NiBi3 (Pnma) was studied in ML-r2SCAN+rVV10 (remark: without LO-TO splitting), where its highest phonon wavenumber at q = 0 (without LO–TO splitting) equals 202 1/cm. Within ML-r²SCAN, AgAuF3 (Pmmn) (remark: without LO-TO splitting) is found to have a highest phonon wavenumber at q = 0 (without LO–TO splitting) of 469 1/cm. Within ML-r2SCAN+U, Ra2CaNpO6 (C2/m) (remark: without LO-TO splitting) is found to have a highest phonon wavenumber at q = 0 (without LO–TO splitting) of 722 1/cm. Within ML-r²SCAN, CaAgScSe3 (Cmcm) (remark: without LO-TO splitting) is found to have a highest phonon wavenumber at q = 0 (without LO–TO splitting) of 239 1/cm.